# Predictions of a model fitted to DFT for known or invented materials

Ge2VF8 (space group P-1) by ML-HSE -> ion-clamped dielectric constant 2.86
ordered K1.25Na0.75MoO4 (space group P1, #1), Mg(Na) by ML-r²SCAN with HSE06 band edges (remark: further charges may be stable) -> (+1/0) defect level above the top of the valence band 4.62 eV
a-Al2O3-SrO-HfO2 (molar ratio 30.7:57.5:11.8) by ML-r²SCAN with HSE06's shift (remark: a learned potential made the glass; this method failed a lab check) -> predicted Tauc optical gap 5.19 eV
amorphous Hf48La44Zr8 oxide by ML-r²SCAN (remark: a learned potential made the glass) -> DC dielectric constant 22.4
ordered Rb0.5Li0.5YCl4 (space group P-3, #147) by ML-r²SCAN+rVV10 -> m_e* 3.6 m₀
BaRh6SiSb3 (space group P-6m2, #187) by ML-r²SCAN -> enthalpy of formation -0.68 eV/atom
Ti2Mn2C3 (space group R-3m), (10-14) surface by ML-GGA-PBEsol -> surface energy σ 2.13 J/m^2
MoSi2 (001) [I4/mmm]/ScVO4 (101) [I41/amd] by ML-r²SCAN+rVV10 with HSE06 band edges (remark: this method failed a lab check) -> Schottky barrier to the conduction band 0.34 eV
magnesium selenide (MgSe) (space group Fm-3m, #225), Al(Mg) by ML-HSE (remark: further charges may be stable) -> (+1/0) defect level above the top of the valence band 2.53 eV
K0.5Ag0.5NbO3/SrZrO3 (substrate: BiScO3(001)) by an ML model of a dielectric-dependent hybrid + spin-orbit coupling (remark: this method failed a lab check) -> valence-band offset (K0.5Ag0.5NbO3 minus SrZrO3) 0.87 eV
Ni3Sn4 (001) [C2/m]/PbTe (100) [Fm-3m], lattice match 2 by ML-r²SCAN+rVV10 with HSE06 band edges (remark: this method failed a lab check) -> Schottky barrier to the conduction band -0.22 eV
strontium magnesium palladium fluoride (Sr2Mg3Pd5F30) (space group C2/c, #15) by ML-r²SCAN+U and HSE06 -> total (electronic + ionic) dielectric constant 5.88
Ag2SnTe2S (space group Cmc21, #36), F(Te), growth conditions most conducive to defect formation by ML-r²SCAN+rVV10 with HSE06 band edges (remark: further charges may be stable) -> defect formation energy at mid-gap 1.13 eV
zinc vanadium oxide (ZnV2O6) (space group Pbcn, #60), Sm(Zn) by ML-HSE (remark: further charges may be stable; 4f levels left out) -> (+1/0) defect level above the top of the valence band 2.69 eV
ZrAl3 (101) [I4/mmm]/BN (110) [F-43m] by ML-r²SCAN+rVV10 with HSE06 band edges (remark: this method failed a lab check) -> Schottky barrier to the conduction band 2.77 eV
Ag-In compound Ag4In (space group Immm, #71), (110) slab by ML-r²SCAN -> workfunction 4.25 eV
Ni-Fe compound NiFe15 (space group Pm-3m, #221) by ML-r²SCAN (remark: without LO-TO splitting) -> highest-frequency Γ mode without LO–TO splitting 299 cm⁻¹
Pt5Se4 (001) [P21/c] on top of Sb2TeSe2 (0001) [R3m] by ML-r²SCAN+rVV10 (remark: this method failed a lab check) -> W_sep 0.46 J/m^2
TaOF3 (space group P212121, #19) by ML-r²SCAN -> total (electronic + ionic) dielectric constant 12.7
ScNi2Ga/GaAs (110) stack by ML-r²SCAN with HSE06 band edges (remark: this method failed a lab check) -> Schottky barrier to the conduction band 0.36 eV
Be3As4Se (space group P-4m2, #115) by ML-G0W0 with spin-orbit coupling -> predicted bandgap 1.37 eV
crystalline RuZr electrode on a-HfO2 by ML-r²SCAN (remark: a learned potential made the glass) -> unrelaxed work of separation 3.69 J/m^2
Pr5As4S(010) (space group Immm, #71) by ML-RPBE -> ΔE_N (RPBE) 0.92 eV
Br2CrAsO6 (space group R3, #146) by ML-r²SCAN+U -> m_e* 1.87 m₀